Estimates for ideal, clean interfaces

Task: estimate the ML-estimated r2SCAN+rVV10 result for C2/m Y2Si2O7(110) on R-3c NdAlO3(10-14).
Answer: work per unit area to separate the interface into two free surfaces 1.89 J/m^2